# Approximate values from a learned model for known or invented materials

We ran ML-r2SCAN+rVV10 with HSE06 band edges on monolayer HfSe2 on NbS2 (remark: this method failed a lab check) and found that its electron injection barrier is 1.19 eV.
We ran ML-r2SCAN+rVV10 with HSE06 band edges on monolayer PtTe2 on an In (101) electrode (remark: this method failed a lab check) and found that its electron injection barrier is 0.60 eV.